Estimates, from a fitted model

Lab notebook, p. 12: InO<sub>5</sub>PSn, ML-estimated highest Γ-point phonon frequency = 1000 cm⁻¹
Lab notebook, p. 12: Cl<sub>5</sub>Pb<sub>2</sub>Rb, ML-estimated highest Γ-point phonon frequency = 240 cm⁻¹
Lab notebook, p. 12: B4RuSc3, ML-estimated highest Γ-point phonon frequency = 720 cm⁻¹
Lab notebook, p. 12: Bi<sub>1.39</sub>Sb<sub>0.61</sub>Te<sub>3</sub>, ML-estimated highest Γ-point phonon frequency = 150 cm⁻¹
Lab notebook, p. 12: Cl<sub>8</sub>IKPbRb<sub>2</sub>, ML-estimated highest Γ-point phonon frequency = 280 cm⁻¹
Lab notebook, p. 12: CoO<sub>5</sub>Sr<sub>2</sub>Tb, ML-estimated highest Γ-point phonon frequency = 710 cm⁻¹